Values estimated by a neural network for materials that may not exist

With ML-r2SCAN meta-GGA, we obtain for CaZnCu in P21/c a reflectance (λ = 650 nm) of 72.5 %.
Calculations on Sc4Rh2Ir5 in P2/m with ML-r2SCAN meta-GGA yield an elastic stiffness C66 of 87.3 GPa.
Calculations on Co2SnAl in Fm-3m with ML-r2SCAN meta-GGA yield a Curie-Weiss temperature θCW of 530 K.
Calculations on C3H7MnNO6 in Pna21 with ML-r2SCAN+U shifted to the HSE06 gap yield a n(589 nm) of 1.59.
With ML-r2SCAN with HSE06 band edges, we obtain for a substitutional tungsten impurity at the vanadium site in CsVB2O6 in Pmn21 (in the growth that favours it most) (remark: further charges may be stable) a formation energy at the VBM for charge state +1 of -2.44 eV.
With ML-r2SCAN+rVV10 shifted to the HSE06 gap, we obtain for Ge22H8F8I4 in P-1 an E_onset (direct absorption, α = 1/μm) of 1.92 eV.
With ML-r2SCAN meta-GGA, we obtain for RbBi(OCN)4 in P21212 a max. longitudinal piezo voltage constant g of 28 mV m/N.
Calculations on ScAl3Te4 in C2/c (at 300 K) with ML-r2SCAN+rVV10 yield a κ_lat (grain size 100 nm) of 2.44 W/(m K).
With ML-r2SCAN meta-GGA, we obtain for Ti8Mn7CrSb8 in P-4 an ε2 at 633 nm of 17.7.
Calculations on AcAg2 in Fd-3m with ML-r2SCAN meta-GGA yield an elastic stiffness C12 of 50 GPa.
Calculations on CaAs2O4 in P1 with ML-r2SCAN+rVV10 shifted to the HSE06 gap yield a refractive index in the long-wavelength limit of 1.87.
Calculations on Re (0001)/Mg2SiO4 (100) (olivine type) with ML-r2SCAN+rVV10 (remark: this method failed a lab check) yield a W_adh (upper limit 2 × metal surface energy) of 1.04 J/m2.